{"formula": "W (tungsten)", "sg": "Pm-3n, No. 223", "case": "isolated Cu impurity", "xc": "ML-r2SCAN meta-GGA", "enthalpy of solution from the pure element [eV]": 1.2}